Machine-learning estimates, not calculations

formula	theory	remark	W_sep [J m⁻²]
film of IrSi(010) on InS(101)	surrogate r2SCAN+rVV10	this method failed a lab check: work of separation	1.48
Ce(111)/β-NaFeO2-type MgSiN2(100)	surrogate r2SCAN+rVV10	this method failed its lab check	2.26
P6/mmm TiB2(10-11) on P63/mmc MnSb(10-10)	surrogate r2SCAN+rVV10	-	2.19
F-43m InP(110) on P21/m HfS3(001)	surrogate r2SCAN+rVV10	-	0.24
Fm-3m Cu(111) on I4/mmm OsAl2(001)	surrogate r2SCAN+rVV10	this method failed a lab check: work of separation	3.12
film of ZnTiO3(0001) on PbS(111)	surrogate r2SCAN+rVV10	-	0.72
Cu3Au(111) on HfO2(001) (baddeleyite structure)	surrogate r2SCAN+rVV10	this method failed a lab check: a work of adhesion's change between two substrates	0.91
Pm-3m Ti3AlC(111) on Fm-3m VH2(111)	surrogate r2SCAN+rVV10	-	3.88
film of Ru2Si(001) on CaZn2P2(10-11)	surrogate r2SCAN+rVV10	this method failed a lab check: work of separation	1.85
film of Bi(0001) on AlP(111)A	surrogate r2SCAN+rVV10	this method failed a lab check: work of separation	0.68
film of Ta2GaC(0001) on YGa2(10-11)	surrogate r2SCAN+rVV10	-	3.62
film of TaP(001) on KF(100)	surrogate r2SCAN+rVV10	this method failed a lab check: work of separation	0.64
film of Ir(110) on WSi2(110)	surrogate r2SCAN+rVV10	-	5.28
film of monoclinic MoO2(10-1) on Cu2SnTe3(010)	surrogate r2SCAN+rVV10	-	0.3
Pbam Bi2Al4O9(001) on P4/nmm SrTiN2(001)	surrogate r2SCAN+rVV10	-	0.91
film of RhSi(110) on Zr5Al3C(10-10)	surrogate r2SCAN+rVV10	-	3.48
film of Sn(100) on InTe(110)	surrogate r2SCAN+rVV10	-	0.72
film of BaSnO3(110) on Mg2GeO4(110)	surrogate r2SCAN+rVV10	-	3.29
film of Tm(0001) on Nb2GaC(0001)	surrogate r2SCAN+rVV10	-	3.62
CoAl(110)/TiAl-terminated antiperovskite-type Ti3AlC(111)	surrogate r2SCAN+rVV10	this method has passed no lab check, and failed one on pairs that react	4.22
film of AgLaOS(001) on Sr2Nb2O7(010)	surrogate r2SCAN+rVV10	-	0.69
film of PtSi(011) on NaErS2(0001)	surrogate r2SCAN+rVV10	this method failed a lab check: work of separation	0.62
Pm-3m ZrIr3(111) on P-3m1 PtS2(0001)	surrogate r2SCAN+rVV10	this method failed a lab check: work of separation	2.04
Im-3m W(111) on P4/nmm TaMoN(001)	surrogate r2SCAN+rVV10	-	2.68
film of Hf(0001) on SrZn2As2(10-11)	surrogate r2SCAN+rVV10	this method failed a lab check: work of separation	1.85
R-3m RbYS2(10-11) on R-3m RbLaSe2(10-14)	surrogate r2SCAN+rVV10	-	0.33
film of PtSn(10-10) on ZrH2(101)	surrogate r2SCAN+rVV10	-	1.44
film of As(0001) on Ba3P2O8(0001)	surrogate r2SCAN+rVV10	this method failed a lab check: work of separation	0.28
film of Mo5Si3(110) on trigonal SiO2(10-11)	surrogate r2SCAN+rVV10	this method failed a lab check: work of separation	2.59
film of Li3NbO4(100) on Pb2ZrTiO6(110) [perovskite (100)]	surrogate r2SCAN+rVV10	-	1.79
film of Al5C3N(0001) on MgPSe3(0001)	surrogate r2SCAN+rVV10	-	0.35
Os(0001)/O-terminated delafossite-type PdCoO2(0001)	surrogate r2SCAN+rVV10	this method has passed no lab check, and failed one on pairs that react	3.36